Estimated by a model fitted to DFT

When orthorhombic Nb$_{3}$B$_{4}$(001)/monoclinic aluminum niobate (20-1) is calculated with ML-r2SCAN+rVV10 (remark: this method failed a lab check: work of separation), the work of separation is 1.23 J/m².

We ran ML-r2SCAN+rVV10 on cubic yttrium phosphide (100)/orthorhombic ruthenium diarsenide (010) (remark: this method failed a lab check: work of separation) and found that its work of separation is 0.98 J/m².